crystal, space group, case, functional, remark, result
HgAl2Se4 in bilayer form, -, -, ML-r2SCAN+rVV10, this method failed a lab check, work of separation 0.289 J/m²
amorphous Se91Mg9 oxide, -, -, an ML model of a learned potential, -, density 3.65 g/cm³
TaO2 in bilayer form, -, -, ML-r2SCAN+rVV10, this method failed a lab check, work of separation 0.426 J/m²
amorphous Te87Al13 oxide, -, -, ML-r2SCAN+rVV10, a learned potential made the glass, density 5.33 g/cm³
C12H17AlK4O18, P-1, at 300 K, ML-r2SCAN, -, isotopically pure lattice thermal conductivity 0.98 W/(m K)
triclinic CrRb2KH6, "P1, triclinic", -, ML-r2SCAN, -, mean electron mass 1.25 electron masses
hexagonal Ca3Ge4, "P6_3/m, hexagonal", (0001)-oriented surface, ML-r2SCAN, -, ionization potential 3.38 eV
NaBePO4, P21, -, ML-r2SCAN, -, hole mass 5.8 m_e
junction between In0.1875Al0.8125As0.4375P0.5625 and ZnTe grown on InP(110), -, -, ML-HSE06+SOC, this method failed a lab check, electron barrier from the first layer into the second 0.71 eV
monoclinic Nb2TaO6, "P2_1/c, monoclinic", -, ML-r2SCANh, without LO-TO splitting, top optical phonon 805 cm⁻¹
monoclinic CV3O8, "Cc, monoclinic", -, ML-r2SCAN+U, -, bulk modulus 73 GPa
monoclinic Be4Si6Hg2As3P9, "P2_1, monoclinic", (110)-oriented surface, ML-r2SCAN, -, ionization potential 5.46 eV